# Neural-network predictions for real and hypothetical materials

ML-r2SCAN+rVV10 run on Cs2CuSI4 in P21, No. 4 finished: hole effective mass = 2.77 m0
ML-r2SCAN+rVV10 run on NpI3 in Cmcm, No. 63 finished: hole effective mass = 3.04 m0
ML-DFT-r2SCAN run on K4FeTe3 in C2/m, No. 12 finished: hole effective mass = 16.7 m0
ML-r2SCAN+rVV10 run on HfSeCl2 in P-1, No. 2 finished: hole effective mass = 1.11 m0
ML-DFT-r2SCAN run on RbMgGaF6 in Imma, No. 74 finished: hole effective mass = 8.7 m0
ML-DFT-r2SCAN run on PbBiAlTiO6 in P42/m finished: hole effective mass = 1.45 m0
ML-r2SCAN+rVV10 run on Li3Nd2(BO3)3 in P21/c finished: hole effective mass = 4.5 m0
ML-DFT-r2SCAN run on BaMgO2 in P3121, No. 152 finished: hole effective mass = 6.8 m0
ML-DFT-r2SCAN run on C18H18BNO in P-1, No. 2 finished: hole effective mass = 9.1 m0
ML-DFT-r2SCAN run on Li4Lu4ThTi7S3O21 in C2/c, No. 15 finished: hole effective mass = 2.40 m0
ML-r2SCAN+rVV10 run on Zn3O2(CO3) in P1, No. 1 finished: hole effective mass = 2.54 m0
ML-r2SCAN+rVV10 run on Rb4GdY3S8 in P21212, No. 18 finished: hole effective mass = 1.25 m0
ML-DFT-r2SCAN run on BaZrWN4 in P21/m, No. 11 finished: hole effective mass = 1.72 m0
ML-r2SCAN+rVV10 run on NaBrI2 in P-4, No. 81 finished: hole effective mass = 2.06 m0
ML-DFT-r2SCAN run on CsCu2PS4 in Pmn21, No. 31 finished: hole effective mass = 1.55 m0
ML-DFT-r2SCAN run on CdIn2O4 in Fd-3m, No. 227 finished: hole effective mass = 3.4 m0